interface of InxAl1−xAs (x = 0.125) with GaAs1−xPx (x = 0.375), strained to AlAs (001) / ML-HSE06 + spin-orbit coupling (remark: this method failed a lab check) / band offset CBM(GaAs0.625P0.375) − CBM(In0.125Al0.875As) 0.03 eV
interface of In0.9375Al0.0625As0.5P0.5 with In0.6875Ga0.3125As0.5P0.5, strained to GaAs (110) / ML-HSE06 + spin-orbit coupling (remark: this method failed a lab check) / band offset CBM(In0.6875Ga0.3125As0.5P0.5) − CBM(In0.9375Al0.0625As0.5P0.5) 0.07 eV
interface of InxGa1−xN (x = 0.0625) with InxGa1−xN (x = 0.125), strained to AlN (0001) / ML-HSE06 + spin-orbit coupling (remark: this method failed a lab check) / band offset CBM(In0.125Ga0.875N) − CBM(In0.0625Ga0.9375N) -0.20 eV
interface of Si1−xGex (x = 0.875) with HgxMg1−xS (x = 0.1875), strained to Si (001) / ML-HSE06 + spin-orbit coupling (remark: this method failed a lab check) / band offset CBM(Hg0.1875Mg0.8125S) − CBM(Si0.125Ge0.875) -0.20 eV
interface of Si1−xGex (x = 0.09375) with Hg0.5Zn0.5S0.875Se0.125, strained to Si0.5Ge0.5 (001) / ML-HSE06 + spin-orbit coupling (remark: this method failed a lab check) / band offset CBM(Hg0.5Zn0.5S0.875Se0.125) − CBM(Si0.90625Ge0.09375) -0.30 eV
interface of In0.25Al0.625Ga0.125As with AlP1−xSbx (x = 0.625), strained to AlAs (110) / ML-HSE06 + spin-orbit coupling (remark: this method failed a lab check) / band offset CBM(AlP0.375Sb0.625) − CBM(In0.25Al0.625Ga0.125As) -0.33 eV
interface of In0.4375Ga0.5625As0.5625P0.4375 with GaAs1−xPx (x = 0.75), strained to Al0.875Ga0.125As (001) / ML-HSE06 + spin-orbit coupling (remark: this method failed a lab check) / band offset CBM(GaAs0.25P0.75) − CBM(In0.4375Ga0.5625As0.5625P0.4375) 0.24 eV
interface of InP with Hg0.1875Cd0.5Mg0.3125S, strained to InP (001) / ML-HSE06 + spin-orbit coupling (remark: this method failed a lab check) / band offset CBM(Hg0.1875Cd0.5Mg0.3125S) − CBM(InP) -0.10 eV
In0.0625Al0.0625Ga0.875N/AlN on AlN(10−10) / ML-HSE06 + spin-orbit coupling (remark: this method failed a lab check) / band offset CBM(AlN) − CBM(In0.0625Al0.0625Ga0.875N) 1.40 eV
interface of AlAs1−xSbx (x = 0.875) with Cd0.4375Mg0.5625S0.5Se0.5, strained to InP (001) / ML-HSE06 + spin-orbit coupling (remark: this method failed a lab check) / band offset CBM(Cd0.4375Mg0.5625S0.5Se0.5) − CBM(AlAs0.125Sb0.875) -0.55 eV
interface of CdSe with InAs1−xPx (x = 0.5625), strained to AlAs0.25P0.75 (001) / ML-HSE06 + spin-orbit coupling (remark: this method failed a lab check) / band offset CBM(InAs0.4375P0.5625) − CBM(CdSe) 0.29 eV
Zn0.3125Cd0.6875Se/In0.25Ga0.75Sb on GaSb(001) / ML-HSE06 + spin-orbit coupling (remark: this method failed a lab check) / band offset CBM(In0.25Ga0.75Sb) − CBM(Zn0.3125Cd0.6875Se) 0.40 eV